Machine-learning estimates for materials that may not exist (not first-principles results)

1. Zn2GeO4 (space group Pnma): ML-r2SCAN refractive index n 1.81
2. triclinic Na$_{4}$SO$_{5}$ (space group P-1, #2): ML-HSE06 refractive index n 1.502
3. orthorhombic InPbAu$_{2}$Br$_{3}$F$_{8}$ (space group Pnma, #62): ML-r2SCAN refractive index n 1.98
4. tetragonal RaAg$_{2}$F$_{12}$ (space group P-4m2, #115): ML-HSE06 refractive index n 1.68